README: all listed values are machine-learned estimates of what the stated method would give and should not be cited as calculations or measurements. Some random noise has been added.

Property: dopant segregation energy (positive if the dopant prefers the semiconductor interior to every interface site); system: an extra Nb atom between lattice sites sitting between the amorphous SrO film and the SiGe(001) surface (remark: an idealized interface; a learned potential made the glass); ML-r2SCAN value: -1.9 eV.
This section concerns an extra Fe atom between lattice sites placed at the LaGe-on-Si(111) interface (remark: an idealized interface), whose segregation energy in ML-r2SCAN is -1.6 eV.
Based on ML-r2SCAN, the segregation energy (minimum dopant energy over interface sites minus its energy within the semiconductor) for one C atom in an interstitial position at the interface of Sc5Si3 (Mn5Si3 type) on SiGe(001) (remark: an idealized interface) is estimated at about -3.2 eV.
Within the ML-r2SCAN approximation, the interface segregation energy for Ga at a site normally held by Si at the boundary between Si(001) and a film of amorphous Al2Hf2O7 (remark: an idealized interface; a learned potential made the glass) takes the value about -0.16 eV.
What does ML-r2SCAN give for the best-site segregation energy (interface minus semiconductor interior) of Al on a host lattice site at the interface of Si(110) with an overlayer of TaNi2Ga (remark: an idealized interface)? -1.6 eV.
The ML-r2SCAN value of the dopant segregation energy for As at a site normally held by Si in the interfacial region of Mg2La (relaxed from COD 2206344)/Si(111) (remark: an idealized interface) is about -2.3 eV.
The segregation energy that ML-r2SCAN assigns to the Ta interstitial at the junction of Y3Si5 and SiGe(110) (remark: an idealized interface) is -2.3 eV.
